Rough figures, taken from calculations and perturbed at random.

Approximate r2SCAN meta-GGA migration barrier (in all three dimensions) for interstitial carbon (C$_{i}$) diffusion in zinc-blende ZnTe (F-43m, q = 0): about 1.0 eV.
For the migration barrier (within the (0 0 1) plane) of vacancy-mediated gallium diffusion on the lanthanum sublattice in hexagonal La$_2$O$_3$ (P-3m1, q = -3), approximate r2SCAN meta-GGA yields about 1.99 eV.
Note that the approximate r2SCAN meta-GGA migration barrier (along [0 0 1]) for interstitial cobalt (Co$_{i}$) diffusion in rutile GeO$_2$ (P4$_2$/mnm, q = +2, unpaired electrons: 1) (remark: By the program's test, r2SCAN's top is a crossing of two electronic states, and not a smooth saddle; If the spin changes on the way, to 3 unpaired electrons, the barrier in r2SCAN could be as low as 0.66 eV; If the spin changes on the way, to 3 unpaired electrons, the barrier in HSE06 could be as low as 0.41 eV) is 1.4 eV.
For a system consisting of interstitial germanium (Ge$_{i}$) diffusion in 3C-SiC (F-43m, q = +4), the approximate HSE06 hybrid DFT migration barrier (in all three dimensions) is about 4.01 eV.
In the approximate r2SCAN meta-GGA description of interstitial titanium (Ti$_{i}$) diffusion in bulk 2H-WS$_2$ (P6$_3$/mmc, q = +1, unpaired electrons: 3), the migration barrier (within the (0 0 1) plane) is 0.9 eV.
What does approximate r2SCAN meta-GGA give for the migration barrier (in all three dimensions) of vacancy-mediated cobalt diffusion on the ruthenium sublattice in hcp Ru (P6$_3$/mmc)? about 2.54 eV.
The short answer is that the approximate HSE06 hybrid DFT migration barrier (within the (0 0 1) plane) for vacancy-mediated yttrium diffusion on the lanthanum sublattice in hexagonal La$_2$O$_3$ (P-3m1, q = -3) is about 2.2 eV.
Approximate r2SCAN meta-GGA migration barrier (in all three dimensions) for F migration by the interstitial mechanism in GaAs (F-43m, zinc-blende, charge -1): 1.06 eV.
Applied to vacancy-mediated gallium diffusion on the scandium sublattice in bixbyite Sc$_2$O$_3$ (Ia-3, q = -3), approximate r2SCAN meta-GGA gives the migration barrier (in all three dimensions) as 2.31 eV.
This section concerns interstitial chromium (Cr$_{i}$) diffusion in zinc-blende BN (F-43m, q = 0) (remark: At the highest saddle the closed shell isn't the lowest electronic state), whose migration barrier (in all three dimensions) in approximate HSE06 hybrid DFT is about 4.2 eV.
For the migration barrier (in all three dimensions) of interstitial hydrogen (H$_{i}$) diffusion in zinc-blende GaAs (F-43m, q = +1), approximate r2SCAN meta-GGA yields 1.05 eV.
In the approximate HSE06 hybrid DFT description of interstitial hydrogen (H$_{i}$) diffusion in zinc-blende ZnSe (F-43m, q = +1), the migration barrier (in all three dimensions) is 0.9 eV.
Going by approximate r2SCAN meta-GGA, the migration barrier (in all three dimensions) for interstitial fluorine (F$_{i}$) diffusion in bcc W (Im-3m) should be about 0.4 eV.
The short answer is that the approximate HSE06 hybrid DFT migration barrier (along [0 1 0]) for Hf migration by the interstitial mechanism in Al2O3 (C2/m, θ-phase, charge +4) (remark: The lowest form distorts the whole of the smaller supercell, so paths through it had only the larger one's lighter search; In r2SCAN a form with the displaced host atom further from the guest, or the host further rearranged, lies up to 0.3 eV below the lowest compact form) is about 1.7 eV.
